Estimates for ideal, clean interfaces

Ti2AlN(0001) on top of Cu2CdSnTe4(001) by estimated r2SCAN+rVV10 (remark: this method failed a lab check: work of separation) → work of separation (WoS) 2.66 J m-2
SiC(110) [F-43m] on top of RbI(110) by estimated r2SCAN+rVV10 → work of separation (WoS) 0.57 J m-2
ZrRu(110) on top of ScRh3(100) by estimated r2SCAN+rVV10 → work of separation (WoS) 4.72 J m-2
Nb5Si3(110) on top of SrBi2O4(100) by estimated r2SCAN+rVV10 (remark: this method failed a lab check: work of separation) → work of separation (WoS) 1.62 J m-2